ML estimates for real and hypothetical materials (not calculations)

ML-DFT-r2SCAN predicts that the CdTe(001)–RhAs interface has an interfacial energy γ of 0.77 J/m². ML-DFT-r2SCAN predicts that the AlN(101̄0)–CoGa₃ interface has an interfacial energy γ of 1.95 J/m². ML-DFT-r2SCAN predicts that the O-terminated diamond(001)–YC₂ interface has an interfacial energy γ of -3.84 J/m². ML-DFT-r2SCAN predicts that the ZnSe(110)–ZrGe interface has an interfacial energy γ of 0.09 J/m². ML-DFT-r2SCAN gives the BeTe(001)–Ni₅Ga₃ interface an interfacial energy γ of 1.20 J/m². ML-DFT-r2SCAN gives Re2P on 4H-SiC(000-1) an interfacial energy γ of 1.93 J/m². ML-DFT-r2SCAN predicts that the BeTe(001)–NbPtSi interface has an interfacial energy γ of 1.47 J/m². ML-DFT-r2SCAN gives the ZnS(110)–Ta₃B₄ interface an interfacial energy γ of 1.60 J/m². ML-DFT-r2SCAN predicts that the Ga₂AsSb(110)–Mo₂B interface has an interfacial energy γ of 1.50 J/m². ML-DFT-r2SCAN gives the Ge(001)–VP interface an interfacial energy γ of 1.60 J/m². ML-DFT-r2SCAN predicts that the 4H-SiC(0001)–Dy interface has an interfacial energy γ of 0.68 J/m². ML-DFT-r2SCAN predicts that TiAl on diamond(111) has an interfacial energy γ of 2.36 J/m². ML-DFT-r2SCAN predicts that the AlAs(110)–LaC₂ interface has an interfacial energy γ of -0.11 J/m². ML-DFT-r2SCAN gives InBi on GaP(001) an interfacial energy γ of 0.68 J/m². ML-DFT-r2SCAN predicts that the CdS(101̄0)–CrP₂ interface has an interfacial energy γ of 1.38 J/m². ML-DFT-r2SCAN gives YAu on In2AsP(001) an interfacial energy γ of -0.69 J/m².